Estimates from a network trained on simulations

[ML-r2SCAN+U] NaVOF3 (Pbam): paramagnetic Curie–Weiss temperature = -13 K
[ML-r²SCAN] K2MnNpO4 (P2/m): separation of the two highest valence bands in the VBM spin channel = 0.193 eV
[ML-r²SCAN] Ca3La3CuTePd2 (Pm): density of states at the Fermi level with spin-orbit coupling = 0.65 per eV per atom
[ML-r²SCAN] La3Pt2Cu2Ge2Si2 (Immm): average interband ε₂ between 800 and 2500 nm = 26.6